Calculated results with some random noise added

compound & system & functional & remark & -4/-6 thermodynamic level (from VBM) [eV] \\
\hline
monoclinic HfO2 & first-neighbour pair formed by the N interstitial and one N atom in an interstitial position & approximate HSE06 & the host may rearrange around N_i–N_i(-4); N_i–N_i(-4) may not be converged; N_i–N_i(-6) can rearrange into a lower defect; N_i–N_i(-6) is lower with its parts further apart; the host may rearrange around N_i–N_i(-6); N_i–N_i(-6) may not be converged & 5.33 \\